Estimated by a model fitted to DFT

surrogate r2SCAN+rVV10 gives P-6m2 MoP(0001) on Im-3m W(100) a work of separation of 5.82 J m-2.